- Sc3Ag5 [P-62m]: ML-r2SCAN meta-GGA energy of formation -0.20 eV per atom